Surrogate-model predictions for known or invented materials (not simulated directly).

Calculations on BaTa2O6 (space group C2/m, No. 12) with ML-r2SCAN yield a mean polar LO phonon energy of 60.7 meV.
With ML-r²SCAN+rVV10 and r²SCAN, we obtain for Ce4Te3S3 (space group R3m) a mean polar LO phonon energy of 25.1 meV.